Values estimated by a neural network for possibly hypothetical materials (not simulated directly):

[ML-r2SCAN+rVV10] PrSF (001) grown on Cu₃Al (001), lattice match 4 (remark: this method failed a lab check): work of separation = 1.19 J/m²
[ML-HSE06 hybrid DFT] RbNiH₃ (P6₃/mmc): predicted band gap = 2.48 eV